Output of a DFT surrogate for possibly hypothetical materials (not first-principles results):

When a (011)-oriented Co9FeRu surface (space group Fmmm) is calculated with ML-RPBE, the DFT-RPBE adsorption energy E_ads of C is 1.61 eV.

We ran ML-RPBE on a (10-10)-oriented Be2Ir3Li3 surface (space group P-62m) and found that its DFT-RPBE adsorption energy E_ads of S is -2.38 eV.

When a (01-12)-oriented NASICON Mo2NaO12P3 surface is calculated with ML-r²SCAN, the ΔE_H2O* (r2SCAN) is -1.43 eV.

We ran ML-RPBE on a (010)-oriented As4Co4Cs4Ge3Ir4Si surface (space group C2) and found that its ΔE_ads(CH3) at the RPBE level is 0.99 eV.

We ran an ML model of the study of adsorption in HSE06+D4 (starting from r2SCAN's structures) on a (100)-oriented CdCo4O8Zn surface (space group Fd-3m) and found that its energy change on fluorine adsorption using the HSE06 hybrid functional with Grimme's D4 dispersion is -0.04 eV.

We ran ML-RPBE on a (11-20)-oriented BaO6W2 surface (space group P63mc) and found that its DFT-RPBE adsorption energy E_ads of O is -0.51 eV.

We ran an ML model of the study of adsorption in HSE06 (starting from r2SCAN's structures) on a (001)-oriented MnNiTe2 surface (space group P-1) and found that its energy of adsorption of CO from the Heyd–Scuseria–Ernzerhof (HSE06) functional is -0.36 eV.

When a (010)-oriented B4CaFe surface (space group Cmmm) is calculated with ML-RPBE, the DFT-RPBE adsorption energy E_ads of N is -0.96 eV.

When the (11-26) surface of FeCr(PO4)2 (space group R3) is calculated with an ML model of the study of adsorption in HSE06 (starting from r2SCAN's structures), the energy of adsorption of H2O from the Heyd–Scuseria–Ernzerhof (HSE06) functional is -1.37 eV.

We ran an ML model of the study of adsorption in HSE06+D4 (starting from r2SCAN's structures) on the (130) surface of LaZr12Ge3SbTe13 (space group Cmcm) and found that its energy change on oxygen adsorption using the HSE06 hybrid functional with Grimme's D4 dispersion is -1.91 eV.

When a (11-24)-oriented BCuNi3Sc surface (space group P6/mmm) is calculated with an ML model of the study of adsorption in HSE06+D4 (starting from r2SCAN's structures), the energy change on oxygen adsorption using the HSE06 hybrid functional with Grimme's D4 dispersion is -1.72 eV.

We ran ML-r²SCAN on the (110) surface of Cs3AcAs2O6 (space group Pc) and found that its ΔE_H2O* (r2SCAN) is -0.90 eV.